These calculated values have been blurred a little, so none is exact

compound  space group  system  theory  remark  result
MgO  Fm-3m  F in place of one O atom next to a missing Mg atom  approximate HSE06  -  binding energy (positive if they attract) (Fermi level at mid-gap) 1.34 eV
zinc-blende InP  F-43m  complex of a C atom occupying a P site and O on the P site  approximate HSE06  -  complex binding energy with E_F at mid-gap 0.35 eV
GeO2  P3121  migration of interstitial Si, α-quartz, charge 0  approximate r2SCAN  r2SCAN's barrier changed by +0.45 eV from the smaller supercell to the larger, so it may not be converged in the cell's size; In r2SCAN a form with the displaced host atom further from the guest, or the host further rearranged, lies up to 0.1 eV below the lowest compact form; At the highest saddle the closed shell isn't the lowest electronic state  hopping barrier for long-range diffusion (in all three dimensions) 3.25 eV
4H-SiC  -  Sc substituting for Si beside substitutional P on the C sublattice  approximate HSE06  -  binding energy (positive if they attract) (P_C(+1) + Sc_Si(-1) → P_C–Sc_Si(0)) 0.89 eV
Ga2O3  -  Al_Ga with a neighbouring V_Ga in charge state -3, β-phase  approximate r2SCAN  r2SCAN's barrier changed by -0.31 eV from the smaller supercell to the larger, so it may not be converged in the cell's size  migration enthalpy (along [0 1 0]) 2.25 eV
rutile SnO2  P42/mnm  Zn substituting for Sn beside Ta at a Sn site  approximate HSE06  -  depth of the 0/-1 level below the CBM 2.23 eV
α-Al2O3  -  complex of the Cu interstitial and substitutional C on the O site at nearest-neighbour separation  approximate HSE06  the host may rearrange around C_O–Cu_i(+3); a level of C_O–Cu_i may be missing  +3/+1 ionization level above the VBM 2.13 eV
α-quartz SiO2  -  Ge in place of one Si atom paired with substitutional N on the O sublattice  approximate HSE06  -  transition level above valence band (+2/+1) 0.11 eV
zinc-blende GaAs  F-43m  In substituting for Ga paired with Mg in place of one Ga atom  approximate HSE06  -  binding energy when E_F lies at the valence band's top 0.05 eV
HfSiO4  I41/amd  Al on the Si site next to Ti in place of one Hf atom  approximate HSE06  -  position of the 0/-1 level above the VBM 0.2 eV
hexagonal La2O3  -  N substituting for O as a nearest neighbour of a single Si atom replacing La  approximate HSE06  N_O–Si_La(+6) may not be converged; the host may rearrange around N_O(+5); N_O(+5) may not be converged  binding energy of the complex formed via N_O(+5) + Si_La(+1) → N_O–Si_La(+6) 1.08 eV
zinc-blende CdTe  -  nearest-neighbor pair of a vacancy on the cadmium site and bromine at a tellurium site  approximate HSE06  -  complex binding energy, Br_Te(+1) + v_Cd(0) → Br_Te–v_Cd(+1) 1.09 eV
ZnO  P63mc  Ta migration by the interstitial mechanism, wurtzite, charge +5  approximate r2SCAN  In r2SCAN a form with the displaced host atom further from the guest, or the host further rearranged, lies up to 0.8 eV below the lowest compact form  energy barrier for diffusion (excluding formation) (within the (0 0 1) plane) 1.64 eV
hexagonal BN  -  O on the N site paired with Si in place of one B atom  approximate HSE06  -  binding energy (attraction positive) for O_N(+1) + Si_B(0) → O_N–Si_B(+1) 0.26 eV
rhombohedral LaAlO3  -  Ag in interstitial configuration [+1]  approximate HSE06  -  kinetic barrier to long-range diffusion (in all three dimensions) 1.03 eV
wurtzite BeO  P63mc  F_O substitutional defect in the first coordination shell of the V_Be defect  approximate HSE06  -  binding energy (attraction positive) for F_O(+1) + v_Be(0) → F_O–v_Be(+1) 1.49 eV
antiferrodistortive SrTiO3  -  Na on Sr's site next to interstitial H  approximate HSE06  sensitive to the host's soft mode; the perfect host can distort, which the reference lacks  binding energy evaluated at the conduction band's bottom 0.29 eV
diamond (C)  -  O on C's site  approximate HSE06  -  transition level above valence band (+2/+1) 0.32 eV
crystalline InGaZnO4, with Ga and Zn ordered in rows  -  F_O-F_i pair  approximate HSE06  -  +2/+1 level, VBM-referenced -0.34 eV
bixbyite In2O3  -  C at an O site next to a Hf atom occupying an In site  approximate HSE06  the host may rearrange around C_O–Hf_In(+5); C_O–Hf_In(+5) may not be converged; C_O–Hf_In(+2) has rearranged away from the named sites  energy of the +5/+2 transition above the valence band top 1.97 eV
LiTaO3  R3c  migration of interstitial Ti, rhombohedral, charge +4  approximate HSE06  -  migration energy (in all three dimensions) 3.69 eV
polar orthorhombic HfO2  -  nearest-neighbor pair of a Hf vacancy and Ti in place of one Hf atom  approximate HSE06  Ti_Hf–v_Hf(-6) may not be converged; Ti_Hf–v_Hf can rearrange into a lower defect; v_Hf(-4) may not be converged; v_Hf can rearrange into a lower defect  charge-conserving binding energy for Ti_Hf(-2) + v_Hf(-4) → Ti_Hf–v_Hf(-6) -0.75 eV
ZnS  -  -2 state of Cu(Zn) diffusing via V(Zn), zinc-blende, unpaired electrons: 1  approximate r2SCAN  -  activation energy for migration (in all three dimensions) 1.08 eV
TiO2  P42/mnm  migration of interstitial Mo, rutile, charge +6  approximate HSE06  r2SCAN's barrier changed by +0.97 eV from the smaller supercell to the larger, so it may not be converged in the cell's size  migration barrier (along [1 -1 0]) 1.51 eV
ZrSiO4  I41/amd  nearest-neighbour configuration of P at a site normally held by Si and a vacant Zr site  approximate HSE06  P_Si–v_Zr can rearrange into a lower defect; some electrons of P_Si(-3) may be the host's own; v_Zr(-4) may not be converged  binding energy with the Fermi level at the host's own trapped electron's level -0.41 eV
2H-MoS2  P63/mmc  substitutional Re on the Mo sublattice next to a V_S vacancy  approximate HSE06  -  transition level above valence band (0/-1) 0.73 eV
beta-Si3N4  -  Ti_Si-V_N pair  approximate HSE06  -  binding energy (positive if they attract) (Ti_Si(0) + v_N(-1) → Ti_Si–v_N(-1)) 1.69 eV
wurtzite AlN  -  Sc substituting for Al with N at an interstitial site as its nearest neighbour  approximate HSE06  -  transition level above valence band (0/-1) 3.02 eV
diamond cubic Si  -  B_Si-Te_Si complex  approximate HSE06  -  complex binding energy with E_F at mid-gap 0.91 eV
fcc Ni  -  Pd_Ni–V_Ni pair  approximate r2SCAN  -  migration barrier (in all three dimensions) 0.97 eV
cubic Sc2O3  Ia-3  Mg_Sc substitution paired with a Mg_Sc substitution  approximate HSE06  -  transition level below conduction band (0/-2) 4.39 eV
germanium  -  nearest-neighbour configuration of an interstitial F atom and substitutional S on the Ge site  approximate HSE06  -  complex binding energy with E_F at the conduction band's bottom 0.55 eV